# Surrogate-model predictions for possibly hypothetical materials (not calculations)

According to ML-r2SCAN meta-GGA, the RuO2–4H-SiC (000-1) interface has an interface energy of -3.48 J/m².
According to ML-r2SCAN meta-GGA, Cd3Os on amorphous Al2O3 with 4.5 O/nm² between them (remark: a learned potential made the glass) has a unrelaxed work of separation of 2.20 J/m².
According to ML-HSE06 hybrid DFT, MoO24P6Ta3 (R3) has an electronic permittivity of 3.05.
According to ML-r2SCAN meta-GGA, AlGa3La16S4Se8 (P2/m) has a plasma frequency of 2.23 eV.
According to an ML model of a dielectric-dependent hybrid + SOC, the Sr0.5Pb0.5Hf0.75Ge0.25O3–SrZr0.25Sn0.75O3 heterointerface, (001) orientation, at the in-plane lattice constant of LaScO3 (remark: this method failed a lab check) has an electron barrier from the first layer into the second of -0.19 eV.
At the ML-r2SCAN meta-GGA level, Pt3In on Cd2SeTe(001) shows an interface energy of 0.68 J/m².
According to ML-HSE06 + SOC, the GaAs0.375Sb0.625–In0.25Al0.75As heterointerface, (001) orientation, at the in-plane lattice constant of GaAs (remark: this method failed a lab check) has an electron barrier from the first layer into the second of -0.03 eV.
According to ML-r2SCAN meta-GGA, the (101) surface of B5O2N3 (C2/m) has a surface energy of 1.12 J/m2.